ordered Sn0.25Ge0.75O2 (space group P3221), (10-10) face by ML-DFT-r2SCAN -> ionization energy 8.0 eV
Mg2SiO4 (space group Pmma), (001) face by ML-DFT-r2SCAN -> ionization energy 6.7 eV
SbBO4 (space group I41/amd), (112) face by ML-DFT-r2SCAN -> ionization energy 8.0 eV
ScGa2Al2Sb5 (space group C2), (110) surface by ML-r2SCAN+rVV10 -> ionization energy 5.0 eV
Rb2Zn2W3O12 (space group I4/m), (001) surface by ML-DFT-r2SCAN -> ionization energy 6.5 eV
Ca3Mg3Ti2O10 (space group P-3m1), (11-20) face by ML-r2SCAN+D4 -> ionization energy 5.5 eV
Ag3BS2BrF (space group Cm), (100) face by ML-r2SCAN+D4 -> ionization energy 5.8 eV
Pb4Sn2TaSbO13 (space group C2), (100) face by ML-DFT-r2SCAN -> ionization energy 5.8 eV